Values estimated by a neural network (not calculations).

We ran ML-r2SCAN on CdCoS2 in I-42d and found that its estimated VBM–CBM gap is 1.25 eV.
When ZrPtSn in Pnma is calculated with ML-r2SCAN, the ρ(300 K) is 59 μΩ cm.
When the FrTlO(31-1) surface in C2/m (from the bulk band edges) is calculated with ML-r2SCAN, the ionization potential (IP) is 3.18 eV.
When amorphous zinc hafnium zirconium oxide (Hf/(Zn+Hf+Zr) = 0.27, Zr/(Zn+Hf+Zr) = 0.18) is calculated with ML-r²SCAN+rVV10 (remark: a learned potential made the glass), the mass density ρm is 6.85 g/cm³.